Estimated by a model fitted to DFT

| compound | space group | system | functional | migration barrier [eV] |
|---|---|---|---|---|
| ordered Si$_{0.5}$Ge$_{0.5}$ | F$\bar{4}$3m | interstitial vanadium diffusion, ordered zinc-blende, +2 charge state | ML-hybrid DFT (HSE06) | 1.47 |
| BAs | F-43m | Pt migration by the interstitial mechanism, zinc-blende, charge +2 | estimated DFT (r2SCAN) | 1.79 |
| GaSb | F-43m | Si migration by the interstitial mechanism, zinc-blende, charge 0 | ML-hybrid DFT (HSE06) | 0.6 |
| ZnTe | - | interstitial Al diffusion, +1 charge state | surrogate hybrid DFT (HSE06) | 0.99 |
| HfO$_{2}$ | Pca2$_{1}$ | N–vacancy pair moving on the O sublattice, polar orthorhombic, -1 charge state | ML-hybrid DFT (HSE06) | 2.89 |
| C | Fd$\bar{3}$m | interstitial S diffusion, diamond-cubic, +2 charge state | ML-predicted DFT (r2SCAN) | 2.47 |
| Al$_{2}$O$_{3}$ | R$\bar{3}$c | interstitial Sb diffusion, corundum, +3 charge state | surrogate hybrid DFT (HSE06) | 2.85 |
| MgO | - | interstitial Cl diffusion, +1 charge state | ML-DFT (r2SCAN) | 1.38 |
| ZrO2 | P42/nmc | Mn migration by the interstitial mechanism, tetragonal, charge +3 | ML-hybrid DFT (HSE06) | 2.12 |
| SiC | F$\bar{4}$3m | interstitial I diffusion, 3C, +3 charge state | ML-predicted DFT (r2SCAN) | 3.11 |
| ZrN | Fm-3m | Li migration by the vacancy mechanism, rock-salt, on Zr's site, paired with a vacancy of Zr | ML-predicted DFT (r2SCAN) | 2.94 |
| ZnO | - | interstitial S diffusion, -2 charge state | ML-estimated DFT (r2SCAN) | 1.07 |
| Nb | - | interstitial F diffusion | ML-DFT (r2SCAN) | 0.72 |
| GeO$_{2}$ | P3$_{1}$21 | interstitial Mn diffusion, α-quartz, neutral | ML-predicted hybrid DFT (HSE06) | 0.35 |
| SnO$_{2}$ | P4$_{2}$/mnm | interstitial Fe diffusion, rutile, +3 charge state | surrogate hybrid DFT (HSE06) | 0.52 |
| TiO$_{2}$ | I4$_{1}$/amd | interstitial P diffusion, anatase, +3 charge state | ML-estimated DFT (r2SCAN) | 1.68 |
| Sc2O3 | Ia-3 | Hf migration by the interstitial mechanism, bixbyite, charge +2 | ML-predicted DFT (r2SCAN) | 2.11 |
| InGaZnO$_{4}$ | P2/m | interstitial Co diffusion, ordered crystalline, neutral | ML-predicted DFT (r2SCAN) | 0.42 |
| Ge | Fd-3m | K migration by the interstitial mechanism, diamond-cubic, charge +1 | estimated DFT (r2SCAN) | 1.28 |
| GaP | - | interstitial As diffusion, neutral | ML-estimated hybrid DFT (HSE06) | 0.65 |
| NiSi | Pnma | F–vacancy pair moving on the Ni sublattice, orthorhombic | estimated DFT (r2SCAN) | 2.13 |
| W | Im-3m | P migration by the vacancy mechanism, bcc, on W's site, paired with a vacancy of W | ML-DFT (r2SCAN) | 1.95 |
| LiTaO3 | R3c | Pt migration by the interstitial mechanism, rhombohedral, charge +2 | ML-predicted hybrid DFT (HSE06) | 2.22 |
| NiSi$_{2}$ | Fm$\bar{3}$m | Ag–vacancy pair moving on the Ni sublattice, fluorite-type | ML-estimated DFT (r2SCAN) | 3.12 |